These calculated values have been blurred a little, so none is exact

Compound & Symmetry & System & Method & (−1/−3) defect level above the top of the valence band [eV] \\
\hline
HfO2 & Pca21 & La on Hf's site next to Sr on Hf's site & approximate hybrid DFT (HSE06) & 1.84 \\